Surrogate-model predictions for real and hypothetical materials (not first-principles results)

ML-r2SCAN shifted to the HSE06 gap predicts that Li₂CaSm₂Hg₄S₉ (space group C2/m, monoclinic) has a long-wavelength birefringence of 0.179.
ML-r2SCAN shifted to the HSE06 gap + SOC gives TlAtCl₂ (space group R3̄m, rhombohedral) a long-wavelength birefringence of 0.63.
ML-r2SCAN shifted to the HSE06 gap predicts that B₅P₃S₃ (space group Pmm2, orthorhombic) has a long-wavelength birefringence of 0.049.
ML-r2SCAN+rVV10 shifted to the HSE06 gap predicts that BaAl₂Ga₂Se₇ (space group P1̄, triclinic) has a long-wavelength birefringence of 0.079.
ML-r2SCAN shifted to the HSE06 gap + SOC gives TlPb₂F₅ (space group R32, rhombohedral) a long-wavelength birefringence of 0.0269.
ML-r2SCAN shifted to the HSE06 gap predicts that RaMoPoO₆ (space group P312, trigonal) has a long-wavelength birefringence of 0.166.
ML-r2SCAN+U shifted to the HSE06 gap gives CoMoSeO₆ (space group P2₁2₁2, orthorhombic) a long-wavelength birefringence of 0.187.
ML-r2SCAN shifted to the HSE06 gap predicts that AcAlWO₆ (space group P312, trigonal) has a long-wavelength birefringence of 0.029.
ML-r2SCAN+rVV10 shifted to the HSE06 gap gives AgAlOSe (space group Cc, monoclinic) a long-wavelength birefringence of 0.133.
ML-r2SCAN+rVV10 shifted to the HSE06 gap predicts that Sr2SbBr (space group R-3m) has a long-wavelength birefringence of 0.058.
ML-r2SCAN shifted to the HSE06 gap + SOC predicts that Ac₂SbH₃ (space group C2/m, monoclinic) has a long-wavelength birefringence of 0.122.
ML-r2SCAN+U shifted to the HSE06 gap gives ZnVSn(SeO₄)₃ (space group P1̄, triclinic) a long-wavelength birefringence of 0.106.
ML-r2SCAN shifted to the HSE06 gap predicts that Na2ThTe3O12 (space group Pnma) has a long-wavelength birefringence of 0.037.
ML-r2SCAN+rVV10 shifted to the HSE06 gap predicts that Ge₁₂H₁₂I₃N₂Sb (space group P3, trigonal) has a long-wavelength birefringence of 0.119.
ML-r2SCAN+U shifted to the HSE06 gap predicts that LaMoCl₆ (space group C2/m, monoclinic) has a long-wavelength birefringence of 0.093.
ML-r2SCAN shifted to the HSE06 gap gives BaGaH₅ (space group Pnma, orthorhombic) a long-wavelength birefringence of 0.028.